Estimates, from a fitted model

The room-temperature ML-estimated lattice parameter in Sc$_2$SeO$_2$ (P$\bar{3}$m1, no. 164) is 3.398 Å.
For the model, Y$_3$FeGaSe$_7$ (P6$_3$, no. 173) gets an ML-estimated a-axis lattice constant of 9.7 angstroms.
Nominal ML-estimated cell parameter a of Hf$_6$Pt$_{0.5}$Al$_{6.5}$ (R$\bar{3}$m, no. 166): 5.607 Å